Neither calculated nor measured, every value below is a machine-learned model's estimate of what the named method would find. Some random noise has been added.

At the surrogate DFT-r2SCAN level, the separation energy per unit area (after relaxation, impurity kept on the side that minimizes the energy) for the CuAu(101)/Ti-terminated aluminium diboride-structured TiB2(0001) boundary decorated with 3/4 ML of O (remark: not checked against measurements) is 0.5 J m-2.
This section concerns a nearest-neighbor Pt_i–Y_Cu pair in cuprite (dicopper oxide), whose E_b (neutral pair from neutral constituents, positive = bound) in surrogate DFT-HSE06 is 1.46 eV.
Going by surrogate DFT-HSE06, the Eb (positive means attraction) for neutral defects for W_Ge-Bi_Ge in α-germanium should be 1.1 eV.
The interfacial segregation energy (energy at the preferred interface site, taking the semiconductor interior as zero) for the Be_Si substitutional defect at the interface that Si(111) forms with Ni5Ga3 (relaxed from COD 1523251) (remark: an idealized interface), according to surrogate DFT-r2SCAN, is about -2.01 eV.
In the case of a defect pair of a C interstitial and a Fe interstitial (C_i–Fe_i) in diamond-cubic germanium (Fd-3m), the binding energy of the complex (positive if bound) for neutral defects from surrogate DFT-HSE06 is 2.3 eV.
If you need the binding energy Eb (neutral defects, positive = bound) for a Bi-for-Si substitution adjacent to a vanadium-for-Si substitution in 4H-carborundum (No. 186), surrogate DFT-HSE06 gives 0.9 eV.
Method: surrogate DFT-HSE06; property: pairing energy (positive = bound) for neutral defects; structure: As on O's site next to Se on O's site in anatase TiO2 (I41/amd); value: 1.07 eV.
Evaluating the relaxed separation work (lower of the values for leaving the impurity on the film or on the substrate) for an overlayer of In(101) on orthorhombic perovskite-structured YAlO3(100) with 7.9 atoms/nm² of Si at the buried interface (remark: not checked against measurements) with surrogate DFT-r2SCAN gives about 0.8 J m-2.
